Surrogate-model predictions

Q: What does ML-predicted HSE06 give for Sc on Si's site next to interstitial H in alpha-quartz SiO2 [P3221]?
A: The pairing energy for neutral defects (positive means attraction) is 6.08 eV.

Task: estimate the ML-predicted HSE06 result for a complex of a substitutional cadmium impurity at the boron site and a substitutional zinc impurity at the boron site in cubic BAs [F-43m].
Answer: pairing energy for Cd<sub>B</sub><sup>0</sup> + Zn<sub>B</sub><sup>+</sup> → (Cd<sub>B</sub>-Zn<sub>B</sub>)<sup>+</sup> (positive means attraction) 0.36 eV

Q: What does ML-r2SCAN give for Ge diffusing interstitially in rhombohedral TaLiO<sub>3</sub> (doubly positive)?
A: The migration barrier is 1.53 eV.

Task: estimate the ML-predicted HSE06 result for the C–Sc complex (C<sub>O</sub>–Sc<sub>In</sub>) in cubic In<sub>2</sub>O<sub>3</sub>.
Answer: pairing energy for C<sub>O</sub><sup>6+</sup> + Sc<sub>In</sub><sup>0</sup> → (C<sub>O</sub>-Sc<sub>In</sub>)<sup>6+</sup> (positive means attraction) 0.45 eV

Q: What does surrogate r2SCAN give for Mn diffusing interstitially in ZnSe (doubly positive)?
A: The migration barrier is 0.61 eV.

Q: What does estimated HSE06 give for Lu on Hf's site next to interstitial Co in monoclinic HfO2 [P21/c]?
A: The pairing energy for Fermi level at the host's own trapped hole's level (positive means attraction) is 0.43 eV.

Q: What does surrogate HSE06 give for the As–Nb complex (As<sub>Si</sub>–Nb<sub>C</sub>) in 4H-SiC [P6<sub>3</sub>mc] (remark: shallow levels aren't counted)?
A: The donor level (+/0) below E<sub>c</sub> is 0.78 eV.

Q: What does ML-HSE06 give for the Ga–H complex (Ga<sub>Al</sub>–H<sub>i</sub>) in AlN?
A: The pairing energy for Ga<sub>Al</sub><sup>0</sup> + H<sub>i</sub><sup>+</sup> → (Ga<sub>Al</sub>-H<sub>i</sub>)<sup>+</sup> (positive means attraction) is 0.16 eV.

Task: estimate the estimated HSE06 result for the Cl–Na complex (Cl<sub>i</sub>–Na<sub>i</sub>) in C [Fd-3m].
Answer: pairing energy for Cl<sub>i</sub><sup>-</sup> + Na<sub>i</sub><sup>+</sup> → (Cl<sub>i</sub>-Na<sub>i</sub>)<sup>0</sup> (positive means attraction) 2.26 eV

Task: estimate the ML-predicted HSE06 result for Si on Al's site next to Ta on Al's site in zinc-blende AlAs [F-43m].
Answer: pairing energy for Si<sub>Al</sub><sup>+</sup> + Ta<sub>Al</sub><sup>2+</sup> → (Si<sub>Al</sub>-Ta<sub>Al</sub>)<sup>3+</sup> (positive means attraction) -0.66 eV

Q: What does surrogate HSE06 give for Al on In's site next to As on In's site in zinc-blende InP [F-43m]?
A: The pairing energy for Al<sub>In</sub><sup>0</sup> + As<sub>In</sub><sup>0</sup> → (Al<sub>In</sub>-As<sub>In</sub>)<sup>0</sup> (positive means attraction) is 0.07 eV.

Task: estimate the ML-HSE06 result for P on Ge's site next to vanadium (V, which isn't a vacancy) on Ge's site in zinc-blende SiGe [F-43m] (an ordered alloy).
Answer: pairing energy for P<sub>Ge</sub><sup>+</sup> + vanadium<sub>Ge</sub><sup>+</sup> → (P<sub>Ge</sub>-vanadium<sub>Ge</sub>)<sup>2+</sup> (positive means attraction) -0.21 eV

Q: What does ML-predicted r2SCAN give for Al diffusing interstitially in ordered crystalline ZnGaInO<sub>4</sub> (singly positive)?
A: The migration barrier is 1.32 eV.

Q: What does ML-HSE06 give for Ba on Ga's site next to Zn on Ga's site in wurtzite GaN [P63mc]?
A: The pairing energy for neutral defects (positive means attraction) is 1.11 eV.

Task: estimate the estimated r2SCAN result for migration of the La<sub>Si</sub>–V<sub>Si</sub> pair in orthorhombic NiSi.
Answer: migration barrier 2.24 eV

Q: What does surrogate HSE06 give for a complex of a substitutional copper impurity at the cerium site and a substitutional sodium impurity at the cerium site in ceria (CeO2) [Fm-3m] (remark: shallow levels aren't counted)?
A: The transition level (4−/5−) below E<sub>c</sub> is 1.4 eV.